Estimated by a model fitted to DFT

crystal	method	remark	result
P-6m2 WN(10-10) on Pm-3m TlCl(100)	surrogate r²SCAN+rVV10	this method failed a lab check: work of separation	work of separation per unit area 0.42 J/m^2
Fd-3m Ca2Nb2O7 (110)/F-43m SiC (110) interface	surrogate r²SCAN+rVV10	-	work of separation per unit area 1.35 J/m^2
F-43m NiMnSb (100)/R-3m TlErS2 (0001) interface	surrogate r²SCAN+rVV10	this method failed a lab check: work of separation	work of separation per unit area 0.95 J/m^2
P-3m1 Ti2O (0001)/Pm-3m TiTc (111) interface	surrogate r²SCAN+rVV10	-	work of separation per unit area 5.21 J/m^2
Immm V3B4(110) on Pm-3m VTc(100)	surrogate r²SCAN+rVV10	-	work of separation per unit area 5.55 J/m^2
Cmcm ZrGe2 (010)/I41/amd Sn (100) interface	surrogate r²SCAN+rVV10	-	work of separation per unit area 1.77 J/m^2
Sr (111)/corundum-structured Al2O3 (11−20) interface	surrogate r²SCAN+rVV10	this method failed a lab check: a work of adhesion's change between two substrates	interface separation energy 1.25 J/m^2
Fd-3m HfW2 (111)/Immm LiC (011) interface	surrogate r²SCAN+rVV10	this method failed a lab check: work of separation	work of separation per unit area 2.32 J/m^2
P4/mbm Nb3Si2(100) on Fddd TiSi2(010)	surrogate r²SCAN+rVV10	-	work of separation per unit area 3.57 J/m^2
Pnma PtSi (011)/P6/mmm YB2 (11-20) interface	surrogate r²SCAN+rVV10	-	work of separation per unit area 2.98 J/m^2
Pm-3m MgPd (100)/Pm-3m Ni3Si (100) interface	surrogate r²SCAN+rVV10	-	work of separation per unit area 3.43 J/m^2
Fm-3m Ir (111)/Im-3m Na (110) interface	surrogate r²SCAN+rVV10	-	work of separation per unit area 1.88 J/m^2
P-3m1 TiTe2 (0001)/Im-3m W (100) interface	surrogate r²SCAN+rVV10	-	work of separation per unit area 2.24 J/m^2
Pm-3m ThRh3 (111)/P63/mmc Dy (0001) interface	surrogate r²SCAN+rVV10	-	work of separation per unit area 3.51 J/m^2
Fd-3m C (100)/Amm2 BaTiO3 (100) interface	surrogate r²SCAN+rVV10	-	work of separation per unit area 3.06 J/m^2
Fm-3m Rb2Te (110)/P21/m TiS3 (10-1) interface	surrogate r²SCAN+rVV10	-	work of separation per unit area 0.37 J/m^2
Fd-3m TiW (100) [bcc (100)]/Fm-3m TaC (100) interface	surrogate r²SCAN+rVV10	-	work of separation per unit area 5.14 J/m^2
P6/mmm TaB2 (10-12)/I41/amd Mo2N (001) interface	surrogate r²SCAN+rVV10	-	work of separation per unit area 4.53 J/m^2
Pnma Nb2C (100)/P6/mmm ZrB2 (10-11) interface	surrogate r²SCAN+rVV10	-	work of separation per unit area 3.22 J/m^2
P6/mmm YB2 (10-11)/I4/mcm Ta5Ge3 (110) interface	surrogate r²SCAN+rVV10	-	work of separation per unit area 3.69 J/m^2
Cmcm VB(001) on Cmcm Pd3Te2(010)	surrogate r²SCAN+rVV10	-	work of separation per unit area 3.43 J/m^2
Cmc21 Ge2ON2 (110)/I-42d CuBSe2 (101) interface	surrogate r²SCAN+rVV10	-	work of separation per unit area 1.09 J/m^2
Fm-3m NiO (100)/F-43m ScPdSb (110) interface	surrogate r²SCAN+rVV10	-	work of separation per unit area 1.05 J/m^2
I4/mmm TaNi2 (001)/I4/mmm Sr2TiO4 (001) interface	surrogate r²SCAN+rVV10	this method failed a lab check: work of separation	work of separation per unit area 1.23 J/m^2